| Crystal | Theory | Remark | Hole barrier height [eV] |
|---|---|---|---|
| Cu₃Sn(001) contact on IrP₃(100) | ML-r2SCAN+rVV10 with HSE06 band edges | this method failed a lab check | -0.29 |